At the ML-DFT (r2SCAN) level, Cs2ZrAs2 (P-4m2) shows a high-frequency dielectric constant of 7.22. At the ML-hybrid DFT (HSE06) level, Al4Sr3O9 (Cmcm) shows a high-frequency dielectric constant of 2.75. According to ML-hybrid DFT (HSE06), Tc2Fe3ScCa6O15 (P21/m) has a high-frequency dielectric constant of 4.96. According to ML-r²SCAN0, RuMgPrSrO6 (P-1) has a high-frequency dielectric constant of 4.60. According to ML-HSE06, on the structure from r²SCAN, CdKP3O9 (P-6c2) has an electronic contribution to the relative permittivity at the HSE06 level of 2.33. According to ML-DFT (r2SCAN), Rb2SiOS2 (Cmc21) has a high-frequency dielectric constant ε_∞ (r2SCAN) of 2.97. At the ML-hybrid DFT (HSE06) level, Ga3InSe5 (P1) shows a high-frequency dielectric constant of 7.01. At the ML-hybrid DFT (HSE06) level, GaTbS3 (Pna21) shows a high-frequency dielectric constant of 5.96. According to ML-r²SCAN and HSE06, FeC4N6 (Pnnm) has a high-frequency dielectric constant of 2.93. At the ML-hybrid DFT (HSE06) level, FeY2SbO7 (Imma) shows a high-frequency dielectric constant of 4.19. At the ML-hybrid DFT (HSE06) level, Bi6O5F8 (P1) shows a high-frequency dielectric constant of 3.91. At the ML-hybrid DFT (HSE06) level, CdAgRbSe2 (Cmme) shows a high-frequency dielectric constant of 5.02. According to ML-DFT (r2SCAN), Mg3Al3N5 (R3m) has a high-frequency dielectric constant ε_∞ (r2SCAN) of 4.46. At the ML-hybrid DFT (HSE06) level, KNbOF4 (Pnma) shows a high-frequency dielectric constant of 2.27. At the ML-DFT (r2SCAN) level, PdLa2SiO6 (P212121) shows a high-frequency dielectric constant of 4.41. At the ML-hybrid DFT (HSE06) level, Li2Ni3O2F4 (C2/m) shows a high-frequency dielectric constant of 2.85. At the ML-r²SCAN+U and HSE06 level, V5CrNi2O14 (Fmm2) shows a high-frequency dielectric constant of 5.59. According to ML-hybrid DFT (HSE06), ZrVF6 (P-1) has a high-frequency dielectric constant of 2.29. According to ML-DFT (r2SCAN), Ca3O2Cl2 (P21/c) has a high-frequency dielectric constant of 3.12. According to ML-DFT (r2SCAN), Ta4FeCoO12 (R-3) has a high-frequency dielectric constant ε_∞ (r2SCAN) of 5.47. At the ML-DFT (r2SCAN) level, ordered Sr0.5Ca0.5CuO2 (Cm) shows a high-frequency dielectric constant of 5.92. According to ML-hybrid DFT (HSE06), Be2Cu3O5 (P42/mmc) has a high-frequency dielectric constant of 4.30. According to ML-hybrid DFT (HSE06), GaGeSbO6 (P21/c) has a high-frequency dielectric constant of 3.92. According to ML-hybrid DFT (HSE06), TmCoTe (F-43m) has a high-frequency dielectric constant of 14.2.